Surrogate-model predictions

crystal & method & remark & work of interfacial separation [J/m²] \\
\hline
Fm-3m Na2O(110) on Amm2 BaTiO3(100) & ML-predicted r2SCAN+rVV10 & - & 1.7 \\
tetrairon nitride (110) (Pm$\bar{3}$m)/nickel monosilicide (001) (Pnma) & ML-predicted r2SCAN+rVV10 & - & 3.7 \\
lead chlorofluoride (001) (P4/nmm)/indium phosphide (110) (F$\bar{4}$3m) & ML-predicted r2SCAN+rVV10 & - & 0.4 \\
Cmcm ScGe(010) on P-6m2 MoP(0001) & ML-predicted r2SCAN+rVV10 & - & 3.6 \\
V$_{3}$Sb(110) (Pm$\bar{3}$n)/Mo$_{3}$Al$_{2}$C(110) (P4$_{1}$32) & ML-predicted r2SCAN+rVV10 & - & 5.7 \\
hafnium(0001) (P6$_{3}$/mmc)/CaMg$_{2}$As$_{2}$(0001) (P$\bar{3}$m1) & ML-predicted r2SCAN+rVV10 & this method failed a lab check: work of separation & 1.5 \\
V$_{3}$Ge(100) (Pm$\bar{3}$n)/scandium aluminate (100) (Pnma) & ML-predicted r2SCAN+rVV10 & this method failed a lab check: work of separation & 2.2 \\
magnesium diboride (10$\bar{1}$1) (P6/mmm)/Mo$_{3}$B$_{2}$(110) (P4/mbm) & ML-predicted r2SCAN+rVV10 & - & 5 \\